According to ML-r²SCAN, LaFe5Ir7 (P-62m) has a formation energy of -0.21 eV/atom.

At the ML-HSE06 level, Ba4Ga3Fe5O16 (#155) shows a formation energy of -2.17 eV/atom.